Estimates, from a fitted model

For each compound: ML-estimated resistivity [μΩ cm]; ML-estimated bulk modulus [gigapascals]
I4/mmm ZrAs2Os2 133 180
C1 Mn1 Ti2 80 160
B2 C1 Co2 Dy1 (I4/mmm) 51 190
CeCd2Co2 53 75
Ga3 Yb1 (Pm-3m) 24.5 69
Eu1 Ga5 89 54
Tm5Fe0.16Co3.84Si14 85 130
Tm0.89Y0.11 87 45
Pt1 Si1 Tm1 51 150
Ca0.98Sr0.02Cu1.86P2 40.7 90
As1 Cu1 38.3 80
HoCd3 20.4 64
LaBi0.8Tl0.2 133 54
In6 Sc1 V6 72 120
Co3 Cr1 N4 77 210
B2 Co2 Te1 Y1 76 140
Rh3 Yb1 24.7 180
NbC0.723Al0.241 75 220
Ni0.32Al0.68 10.2 120
Mn1 Sb3 Sr1 148 43
In6 La6 N1 O5 99 67
CePtIn3.64Al0.36 41.6 80
Pr1 Pt1 Si1 198 140
Ni2 Pd1 Pt1 8.2 210